Estimates, from a fitted model

# ML-estimated band gap [eV]; ML-estimated isotropic shear modulus [GPa]; ML-estimated thermal conductivity [W/(m K)]
Sr2FeSeO6 = 2.3 60 3.34
VCuH$_{0.97}$Li$_{0.03}$PbO$_5$ = 2.1 29.6 1.54
Na2Cd3Si2S8 = 3.2 15.7 1.14
LaSbO$_4$ = 4.0 49.3 3.84
tetragonal Ge$_{0.98}$Au$_{0.02}$O$_2$ (space group #136) = 4.5 140 44.4
RuSe$_{0.4}$S$_{1.6}$ = 1.3 122 13.5
LiGdCO$_4$ = 6.5 39.6 2.73
Rb$_3$GdTe$_6$I$_{15}$Cl$_3$ = 1.6 5.8 0.423
NaLuTe$_2$ = 2.3 20.2 1.84
RbPSrO$_4$ = 7.4 31.6 1.60
Ba$_4$AlAgSe$_6$ = 2.7 21.5 0.65
monoclinic SiS$_{0.04}$O$_{1.96}$ (space group #15) = 7.9 46.2 5.2
CeSbTe$_2$Br$_2$ = 1.2 14.3 0.61
Ag$_{12}$Se$_5$Cl$_6$O$_{18}$ = 2.7 8.1 0.66
MgSiSb$_{0.2}$As$_{1.8}$ = 1.7 28.3 7.1
La$_2$Ti$_{1.8}$SiSn$_{0.2}$O$_9$ = 3.6 60 1.77
Ho$_2$Sn$_3$As$_4$S$_{16}$ = 1.8 17.2 0.96
Sr$_3$Dy$_2$TeO$_5$ = 3.2 42.5 1.83
K4TeO5 = 3.3 25.5 1.78
CsH2N0.94P0.06 (space group P21/m) = 3.1 7.3 1.22
Sb$_3$V$_2$(SiO$_4$)$_3$ = 2.0 49.6 2.84
cubic Cd$_{0.8}$Ni$_{0.2}$Se (space group #216) = 1.4 15.8 1.48
La$_3$Yb$_3$RuO$_{10}$ = 2.3 63 2.38
Cs$_{0.01}$Li$_{0.99}$BeN = 3.6 72 9.8
Ga$_{0.27}$In$_{0.73}$P = 1.7 38.0 16.1
LuIn$_{2.94}$Ga$_{0.06}$S$_6$ = 1.6 26.9 1.29
RbSnBr$_{0.22}$I$_{2.78}$ = 1.4 7.1 0.296
BaLiInTe$_3$ = 1.6 14.9 0.86
Y$_{0.5}$SbRh$_{0.5}$O$_4$ = 2.3 81 3.53
InSb$_2$Se$_4$Cl = 1.4 14.3 0.68
Cd$_2$LaAg$_5$Se$_6$ = 1.2 17.9 0.370
GaP$_{0.1}$Sb$_{0.9}$ = 0.75 35.1 9.6